ML-r2SCAN+U+rVV10 predicts that CuMg2V2O8 (P-1, No. 2) has a bulk modulus of 101 GPa.

ML-r2SCAN+rVV10 gives Cs4NiSe4 (P4/mbm, No. 127) a bulk modulus of 18.9 GPa.

ML-r2SCAN meta-GGA gives TbZnSn (P63/mmc, No. 194) a bulk modulus of 73 GPa.

ML-r2SCAN+rVV10 gives LaZnGa4 (P6/mmm, No. 191) a bulk modulus of 73 GPa.

ML-r2SCAN meta-GGA predicts that UHg3 (P63/mmc, No. 194) has a bulk modulus of 67 GPa.

ML-r2SCAN+rVV10 predicts that Tl3In3CS8 (Cc) has a bulk modulus of 25.7 GPa.

ML-r2SCAN meta-GGA predicts that Ti4Rh7Au6 (Im-3m, No. 229) has a bulk modulus of 201 GPa.

ML-r2SCAN+rVV10 predicts that Na2Te (C2/m, No. 12) has a bulk modulus of 18.9 GPa.